{"compound": "β-AlGaO3/β-Ga0.5Al1.5O3 heterostructure, strained to β-Al0.75Ga1.25O3 (001)", "method": "an ML model of a dielectric-dependent hybrid with spin–orbit coupling", "remark": "this method failed a lab check", "electron barrier from the first layer into the second [eV]": 0.39}
{"compound": "β-AlGaO3/β-AlGa0.75In0.25O3 heterostructure, strained to β-AlIn0.5Ga0.5O3 (−201)", "method": "an ML model of a dielectric-dependent hybrid with spin–orbit coupling", "remark": "this method failed a lab check", "electron barrier from the first layer into the second [eV]": -0.15}
{"compound": "β-Al0.25In0.25Ga1.5O3/β-In0.5Al0.5GaO3 heterostructure, strained to β-Ga2O3 (−201)", "method": "an ML model of a dielectric-dependent hybrid with spin–orbit coupling", "remark": "this method failed a lab check", "electron barrier from the first layer into the second [eV]": -0.01}
{"compound": "NaSbO3/CaZrO3 on SrSnO3(001)", "method": "an ML model of a dielectric-dependent hybrid with spin–orbit coupling", "remark": "this method failed a lab check", "electron barrier from the first layer into the second [eV]": 3.46}